Machine-learning estimates, not calculations

Crystal	Method	Remark	Ideal work of separation [J/m2]
Fd-3m Bi2Ir2O7(100) on P-43m Cu3VS4(100)	estimated r²SCAN+rVV10	this method failed a lab check: work of separation	1.09
ZrSi₂(021)/MoP(0001) interface	estimated r²SCAN+rVV10	-	4.28
FeNi₃(111)/Ca₃VN₃(001) interface	estimated r²SCAN+rVV10	this method failed a lab check: work of separation	2.08
YPt₃(111)/Ba₄Ta₂O₉(0001) interface	estimated r²SCAN+rVV10	this method failed a lab check: work of separation	1.23
P42/nmc Nb4O5(201) on P63/mmc NbSe2(0001)	estimated r²SCAN+rVV10	-	1.54
MgI₂(0001)/CaIn₂P₂(0001) interface	estimated r²SCAN+rVV10	-	0.4
Ge₃N₄(101̄0)/trigonal GeO₂(011̄1) interface	estimated r²SCAN+rVV10	-	1.45
ZrSi₂(021)/SrCuAs(112̄0) interface	estimated r²SCAN+rVV10	this method failed a lab check: work of separation	1.42
R-3m LiPb(01-12) on Ibam Ba2ZnAs2(010)	estimated r²SCAN+rVV10	this method failed a lab check: work of separation	0.66
ZrTe₂(0001)/Hf₃AlN(001) interface	estimated r²SCAN+rVV10	-	1.45
ScSb(100)/TiSi₂(010) (Fddd) interface	estimated r²SCAN+rVV10	-	1.46
IrGe(011)/Mg₂PN₃(100) interface	estimated r²SCAN+rVV10	this method failed a lab check: work of separation	1.61
Pm-3m LuMg(100) on P63/mmc ZrNi3(0001)	estimated r²SCAN+rVV10	-	3.42
Cr₃C₂(001)/Ni₃N(0001) interface	estimated r²SCAN+rVV10	-	4.71
Ba₂BiSbO₆(011̄2)/PdSe₂(001) interface	estimated r²SCAN+rVV10	-	0.56
hexagonal Si₃N₄(101̄0)/CaSO₄(001) interface	estimated r²SCAN+rVV10	-	0.71